Estimated by a model fitted to DFT

With ML-estimated r²SCAN+rVV10, we obtain for the LaRu2 (110)/Ti2C (110) interface an ideal work of separation of 4.33 J m⁻².
With ML-estimated r²SCAN+rVV10, we obtain for the hexagonal Co (0001)/Gd2BiO2 (103) interface an ideal work of separation of 2.11 J m⁻².
Calculations on the LiTl (100)/Mo2N (001) interface with ML-estimated r²SCAN+rVV10 yield an ideal work of separation of 1.83 J m⁻².
With ML-estimated r²SCAN+rVV10, we obtain for the ZrSi2 (021)/PtS (101) interface (remark: this method failed a lab check: work of separation) an ideal work of separation of 2.06 J m⁻².
Calculations on the YGe (001)/Ru (10-10) interface with ML-estimated r²SCAN+rVV10 yield an ideal work of separation of 3.38 J m⁻².
With ML-estimated r²SCAN+rVV10, we obtain for P-3m1 Ag2F(01-11) on P4/mbm Mo3B2(100) an ideal work of separation of 2.6 J m⁻².
Calculations on the Nb2C (100)/Ta5N6 (0001) interface with ML-estimated r²SCAN+rVV10 yield an ideal work of separation of 4.43 J m⁻².
Calculations on Pm-3m YZn(100) on Pm-3m MgAu(110) with ML-estimated r²SCAN+rVV10 yield an ideal work of separation of 2.31 J m⁻².